Predictions of a model fitted to DFT for real and hypothetical materials:

compound	symmetry	theory	remark	predicted VBM–CBM gap [eV]
GaY₂Se	Cmcm, No. 63	ML-HSE	-	0.00
CeNaCsBr₆	P3̄1c, No. 163	ML-HSE	-	2.70
Be₂RbBr₅	C2, No. 5	ML-HSE	-	6.07
LaAg2In	P63/mmc	ML-HSE	-	0.00
CuAgPO₄	I4̄, No. 82	ML-HSE	-	2.66
BeHf₂P₂O₁₀	C2/m, No. 12	ML-HSE	-	6.72
K₂DyMoO₈P	Ibca, No. 73	ML-HSE	4f levels left out	5.73
Ba₂P₂O₇	Amm2, No. 38	ML-HSE	-	6.58
ZrZnN₂	I4₁/amd, No. 141	ML-G0W0 with spin-orbit coupling	-	1.74
TcAgNaCl₆	P3̄1c, No. 163	ML-HSE	-	2.53
Sc₂SnO₄	Ama2, No. 40	ML-HSE	-	3.27
In26GaP27	F-43m	ML-GW (G₀W₀@r²SCAN)	-	1.48
CuAl3P2Te2	P-4m2	ML-HSE06+D3	-	1.32
InCs₂AsSe₄	C2/c, No. 15	ML-HSE	-	2.44
NiZrTaO6	P42nm	ML-HSE	-	1.94
PtSi3P4	I-42m	ML-HSE	-	0.73